Machine-learning estimates, not calculations

Task: estimate the estimated r2SCAN result for vacancy-mediated Ge diffusion in GaSb [F-43m] (zinc-blende, on Ga's site, paired with a vacancy of Ga, charge 0).
Answer: migration barrier 1.57 eV

Q: What does ML-predicted HSE06 give for the nearest-neighbour pair of Hf at a site normally held by Ga and the N_i defect in wurtzite GaN?
A: The fixed-charge binding energy for Hf_Ga(+1) + N_i(0) → Hf_Ga–N_i(+1) is 0.57 eV.

Task: estimate the ML-predicted r2SCAN result for the interstitial Pt atom carrying total charge +2 in LaAlO3 (rhombohedral).
Answer: migration barrier 2.51 eV

Q: What does surrogate r2SCAN give for Sn in interstitial configuration in charge state +4 in YOF [R-3m] (rhombohedral)?
A: The hopping barrier for long-range diffusion is 2.62 eV.

Task: estimate the ML-HSE06 result for P on Zr's site next to a vacancy of Zr in monoclinic ZrO2.
Answer: binding energy with the Fermi level at the host's own trapped hole's level 0.57 eV

Q: What does ML-HSE06 give for the nearest-neighbour pair of a single O atom replacing C and F substituting for C in 4H-SiC?
A: The binding energy when E_F lies at the valence band's top is -1.98 eV.

Q: What does ML-estimated HSE06 give for Na at an interstitial site next to substitutional Zn on the Ti site in anatase TiO2 [I41/amd] (remark: shallow levels aren't counted)?
A: The +1/-1 transition level relative to the CBM (downward) is 2.6 eV.

Task: estimate the ML-predicted HSE06 result for a complex of Nb occupying one In site and the Ti_In substitutional defect at nearest-neighbour separation in zinc-blende InP [F-43m].
Answer: Fermi-level-dependent binding energy at mid-gap -0.27 eV

Q: What does ML-HSE06 give for a Ca_Ga substitution paired with Na replacing a Ga atom in β-Ga2O3?
A: The binding energy (positive if they attract) (Ca_Ga(-1) + Na_Ga(-2) → Ca_Ga–Na_Ga(-3)) is -0.78 eV.

Q: What does estimated HSE06 give for substitutional Na on the Zn sublattice beside substitutional Be on the Zn sublattice in cubic ZnSe?
A: The neutral binding energy is 0.17 eV.

Task: estimate the estimated HSE06 result for the nearest-neighbour pair of interstitial H and B occupying one Zn site in wurtzite ZnO [P63mc].
Answer: binding energy (Fermi level at the conduction band's bottom) 0.08 eV

Q: What does surrogate HSE06 give for the Ge_Al substitutional defect next to the N-on-O substitution in theta-Al2O3 (remark: shallow levels aren't counted)?
A: The transition level above valence band (+1/0) is 1.5 eV.